| Crystal | Method | Remark | Ev(first layer) - Ev(second layer) [eV] |
|---|---|---|---|
| GaAs0.5Sb0.5/Hg0.3125Zn0.6875S on GaAs(001) | ML-HSE06+SOC | this method failed a lab check | 1.68 |
| Sn₀.₁₂₅Ge₀.₈₇₅/Ge₀.₆₈₇₅Si₀.₃₁₂₅ heterojunction, strained to Si₀.₆₂₅Ge₀.₃₇₅ (001) | ML-HSE06+SOC | this method failed a lab check | 0.59 |
| Al₀.₆₂₅Ga₀.₃₇₅As₀.₈₁₂₅Sb₀.₁₈₇₅/ZnSe₀.₅S₀.₅ heterojunction, strained to InP (110) | ML-HSE06+SOC | this method failed a lab check | 0.94 |
| Al0.6875Ga0.3125N/In0.0625Ga0.9375N on GaN(0001) | ML-HSE06+SOC | this method failed a lab check | -0.47 |
| Zn₀.₇₅Mg₀.₂₅O/Ga₀.₂₅Al₀.₇₅N heterojunction, strained to Al₀.₁₈₇₅Ga₀.₈₁₂₅N (101̄0) | ML-HSE06+SOC | this method failed a lab check | 0.40 |
| Ge/AlN heterojunction, strained to GaAs (001) | ML-HSE06+SOC | this method failed a lab check | 2.18 |
| GaSb/InP₀.₉₃₇₅As₀.₀₆₂₅ heterojunction, strained to In₀.₁₈₇₅Al₀.₈₁₂₅Sb (001) | ML-HSE06+SOC | this method failed a lab check | 0.70 |
| Ga₀.₉₃₇₅In₀.₀₆₂₅N/Mg₀.₁₂₅Cd₀.₀₆₂₅Zn₀.₈₁₂₅O heterojunction, strained to AlN (101̄0) | ML-HSE06+SOC | this method failed a lab check | 0.06 |